These calculated values have been blurred a little, so none is exact.

If approximate HSE06 is used for the H_i–N_O pair in C-type Y2O3, the resulting pairing energy (neutral defects, positive = bound) is about 4.5 eV.
Estimated pairing energy (neutral defects, positive = bound) for F on O's site next to interstitial H in wurtzite BeO (P63mc) (approximate HSE06): about 5.3 eV.
Within the approximate HSE06 approximation, the pairing energy (neutral defects, positive = bound) for the Na_Cd–Cl_Te pair in CdTe takes the value 2.42 eV.
If approximate HSE06 is used for the V_O–Hf_In pair in bixbyite In2O3, the resulting pairing energy (neutral defects, positive = bound) is about -0.7 eV.
For reference, the approximate HSE06 pairing energy (neutral defects, positive = bound) for the V_Cd–V_Cd pair in CdTe (remark: v_Cd–v_Cd(0) can rearrange into a lower defect; the host may rearrange around v_Cd–v_Cd(0); v_Cd–v_Cd can rearrange into a lower defect) is about 1.14 eV.
System: Sc on Hf's site next to W on Hf's site in monoclinic HfO2 (P21/c); functional: approximate HSE06; pairing energy (neutral defects, positive = bound): about 3.5 eV.
In approximate HSE06, the pairing energy (neutral defects, positive = bound) associated with P on S's site next to Se on S's site in 2H-MoS2 (P63/mmc) (remark: P_S–Se_S(-1) has its parts in two layers) is 0.4 eV.
For the H_i–Hf_In pair in c-In2O3, we find the approximate HSE06 pairing energy (neutral defects, positive = bound) to be -0.66 eV.
Applied to a vacancy of S next to a vacancy of Zn in zinc-blende ZnS (F-43m), approximate HSE06 gives the pairing energy (neutral defects, positive = bound) as 3.55 eV.
If you need the pairing energy (neutral defects, positive = bound) for Al on Hf's site next to F on O's site in HfZrO4 (Pc, an ordered alloy), approximate HSE06 gives about 5.38 eV.
Using approximate HSE06, we find that the pairing energy (neutral defects, positive = bound) for S on C's site next to a vacancy of C in 4H-SiC (P63mc) is 2.6 eV.
If you need the pairing energy (neutral defects, positive = bound) for the N_O–Al_Zr pair in monoclinic ZrO2 (remark: the host may rearrange around Al_Zr–N_O(0)), approximate HSE06 gives about 2.09 eV.
Method: approximate HSE06; property: pairing energy (neutral defects, positive = bound); structure: the Be_In–Be_In pair in InP (remark: the host may rearrange around Be_In–Be_In(0)); value: about 0.03 eV.
For Mg on Hf's site next to interstitial Cu in monoclinic HfO2 (P21/c), the approximate HSE06 pairing energy (neutral defects, positive = bound) is about 7.2 eV.
